1. a-SiO2/(Al,Mg)Ox/a-HfO2 (Al:Mg = 75:25 in the interlayer): ML-DFT-r2SCAN (remark: a learned potential made the glass; this method failed a lab check; the HfO2 is largely crystalline) ΔVt 0.013 V
2. ErH2 on SiGe(001): ML-r2SCAN with HSE06 band edges (remark: this method failed a lab check; 4f levels left out) electron injection barrier 0.33 eV
3. film of DyH2(111) on hexagonal ZnS(0001)A [4H polytype]: ML-r2SCAN+rVV10 (remark: this method failed a lab check) work of separation W_sep 1.36 J/m2
4. amorphous Pb53Hf47 oxide: ML-r2SCAN with HSE06's shift (remark: a learned potential made the glass; this method failed a lab check) predicted Tauc gap energy ET 3.10 eV
5. orthorhombic Nb3AgAs3 (Imm2, orthorhombic): ML-DFT-r2SCAN predicted band gap Eg 0.00 eV
6. Na2CdSiS4 (I-42m): ML-r2SCAN, without spin-orbit coupling, over all directions electron effective mass m* 0.31 mₑ
7. monoclinic Ba2MgSc2As4 (C2/m, monoclinic), (010) surface plane, from the bulk band edges: ML-r2SCAN+rVV10 E_vac − E_VBM 3.92 eV
8. amorphous S45Hf11Se44: ML-r2SCAN+rVV10 (remark: a learned potential made the glass) density 3.89 g/cc
9. monoclinic Li4MnZnIrWO11 (Pm, monoclinic): ML-r2SCAN+U effective mass of a hole (m*h) 3.4 mₑ
10. bilayer VSiTe3: ML-r2SCAN+rVV10 (remark: this method failed a lab check) ideal work of separation 0.290 J/m2
11. β-Al0.25In0.5Ga1.25O3–β-Ga1.75Al0.25O3 heterointerface, coherently strained to (−201)-oriented β-Ga2O3: an ML model of a dielectric-dependent hybrid+SOC (remark: this method failed a lab check) valence-band offset (β-Al0.25In0.5Ga1.25O3 minus β-Al0.25Ga1.75O3) 0.38 eV
12. tetragonal Sc2AgGe2 (P4/mbm, tetragonal): ML-DFT-r2SCAN plasma energy 3.36 eV
13. CdSe–Hg0.125Zn0.875Se0.1875Te0.8125 heterointerface, coherently strained to (110)-oriented ZnTe: ML-HSE06+SOC (remark: this method failed a lab check) valence-band offset (CdSe minus Hg0.125Zn0.875Se0.1875Te0.8125) -0.74 eV
14. monoclinic Ge2Nb2O7 (P2_1, monoclinic), (001) surface plane: ML-DFT-r2SCAN E_vac − E_VBM 6.27 eV
15. monoclinic Y8Pt3Au2 (C2/m, monoclinic): ML-DFT-r2SCAN plasma energy 2.08 eV
16. monoclinic SrHf15C8P8 (Pm, monoclinic), (011) surface plane: ML-RPBE Ead of C using RPBE 2.38 eV
17. monoclinic LaGeP3 (P2_1/c, monoclinic), migration of the La vacancy, ion charge: 3, path: the easiest: ML-r2SCAN on a learned potential's paths diffusion barrier 1.59 eV
18. triclinic C32H32N2O2 (P-1, triclinic), C/O site exchange, charge: 0: ML-r2SCAN+rVV10 energy required to interchange two atoms on nearby lattice sites 2.19 eV
19. Sc4RhGa3 (Pmm2): ML-r2SCAN, from the Fermi surface mean plasma frequency 3.21 eV
20. amorphous Sn14Ge52Se21S13 (at.%): ML-r2SCAN with HSE06's shift (remark: a learned potential made the glass; this method failed a lab check) predicted Tauc gap energy ET 0.51 eV
21. amorphous Si0.95Y0.05O0.237N1.158: ML-DFT-r2SCAN (remark: a learned potential made the glass) static relative permittivity εr 8.6
22. orthorhombic LaYO3 (Pnma, orthorhombic), Ca replacing La (Ca_La): ML-r2SCAN with HSE06 band edges (remark: further charges may be stable) transition level ε(0/−1) measured from the VBM 0.78 eV
23. TiNb (Cmmm), (221) surface: ML-DFT-r2SCAN surface energy σ 2.09 J/m2
24. tetragonal Pd2CuHg (P4/nmm, tetragonal), (110) surface plane: ML-DFT-r2SCAN surface energy σ 1.09 J/m2